Estimated by a model fitted to DFT

| Compound | Theory | Interface separation energy [J/m2] |
|---|---|---|
| Im-3m Fe(110) on Pm-3n Nb3Pt(100) | ML-r2SCAN+rVV10 | 4.49 |
| Cr3Si (100) deposited on NbB2 (10-11) | ML-r2SCAN+rVV10 | 4.35 |
| Ta2C (01-11) deposited on Pd4S (100) | ML-r2SCAN+rVV10 | 3.95 |
| GaF3 (01-12) deposited on AgYTe2 (001) | ML-r2SCAN+rVV10 | 1.12 |